To the reader: each result here is what a machine-learned model estimates the named functional would give, not a calculation or measurement. Some random noise has been added.

Entry for an interstitial Zn atom placed at the LaGe-on-Si(111) interface (remark: an idealized interface): ML-r2SCAN interfacial segregation energy (energy at the preferred interface site, taking the semiconductor interior as zero) = -2.32 eV.
ML-r2SCAN predicts the energy of segregation (dopant at the optimal interface site minus dopant in the semiconductor) for S occupying one Ge site at the interface that Ge(111) forms with Hf2Ga3 (remark: an idealized interface) to be -3.0 eV.
In ML-r2SCAN, the energy of segregation (dopant at the optimal interface site minus dopant in the semiconductor) associated with the vanadium interstitial in the interfacial region of ZrSi2/Si(110) (remark: an idealized interface) is -2.37 eV.
Applied to one N atom in place of a host Si atom at the interface that Si(111) forms with TiC (remark: an idealized interface), ML-r2SCAN gives the dopant segregation energy (best interface site relative to the semiconductor interior, negative if the interface is preferred) as about -3.1 eV.
For one Sn atom in place of a host Ge atom sitting between the Ni3Ge film and the Ge(110) surface (remark: an idealized interface), we find the ML-r2SCAN interface segregation energy to be -0.2 eV.
Next is interstitial Ru in the interfacial region of HfGe (FeB type)/SiGe(001) (remark: an idealized interface), where ML-r2SCAN puts the energy of segregation (dopant at the optimal interface site minus dopant in the semiconductor) at -1.8 eV.
We report the ML-r2SCAN segregation energy (best interface site versus semiconductor bulk, negative values favour pile-up) for an interface between Pt3Sn and Ge(110) containing one Pt atom in an interstitial position (remark: an idealized interface) as -2.9 eV.
The ML-r2SCAN prediction for the segregation energy (energy change on moving the dopant from inside the semiconductor to its most stable interface site) of the ErS/Si(111) heterointerface hosting an extra Al atom between lattice sites (remark: an idealized interface) is -2.6 eV.
The dopant segregation energy for the Mg_Si substitutional defect at the interface that Si(111) forms with NiGa (remark: an idealized interface), according to ML-r2SCAN, is about -2.35 eV.
For reference, the ML-r2SCAN segregation energy (negative when the best interface site is more stable than a site inside the semiconductor) for a single F interstitial at the boundary between SiGe(001) and a film of amorphous Ti0.8Si0.2O2 (remark: an idealized interface; a learned potential made the glass) is -1.3 eV.
